Estimated by a model fitted to DFT

| compound | system | theory | result |
|---|---|---|---|
| corundum (Al2O3) | pair made of carbon on the oxygen site and interstitial oxygen | ML-DFT-HSE06 | pairing energy for EF at the CBM (> 0 is attractive) -0.45 eV |
| Ge | pair made of substitutional platinum and an interstitial beryllium atom | ML-DFT-HSE06 | pairing energy for Pt(Ge)^{0} + Be(i)^{0} -> (Pt(Ge)-Be(i))^{0} (> 0 is attractive) 1.44 eV |